# Surrogate-model predictions for possibly hypothetical materials

According to ML-r2SCAN+rVV10, Sb(0001) on Pd2Si(10−11) (Fe2P structure) (remark: this method failed a lab check) has an ideal work of separation (W_sep) of 1.15 J m⁻². According to ML-r2SCAN+rVV10, an Os(0001)/TaC(110) (rock salt type) stack (remark: this method failed a lab check) has an ideal work of separation (W_sep) of 5.26 J m⁻². According to ML-r2SCAN+rVV10, a Pd(111)/V-ended V₃Si(001) (A15 type) stack (remark: this method failed a lab check) has an ideal work of separation (W_sep) of 4.81 J m⁻². At the ML-r2SCAN+rVV10 level, a Ga(010)/NbC(001) (rock salt type) stack (remark: this method failed a lab check) shows an ideal work of separation (W_sep) of 1.56 J m⁻². At the ML-r2SCAN+rVV10 level, an Ir(001)/Ti-ended Ti₂AlN(0001) (211 MAX type) stack (remark: this method failed a lab check) shows an ideal work of separation (W_sep) of 6.59 J m⁻². At the ML-r2SCAN+rVV10 level, a Zn(0001)/LaPO₄(001) (monazite type) stack (remark: this method failed a lab check) shows an ideal work of separation (W_sep) of 0.48 J m⁻². According to ML-r2SCAN+rVV10, an Ag(111)/Ti-ended Ti₂AlC(0001) (211 MAX type) stack (remark: this method failed a lab check) has an ideal work of separation (W_sep) of 3.33 J m⁻². According to ML-r2SCAN+rVV10, a Tl(0001)/VC(001) (rock salt type) stack (remark: this method failed a lab check) has an ideal work of separation (W_sep) of 1.04 J m⁻².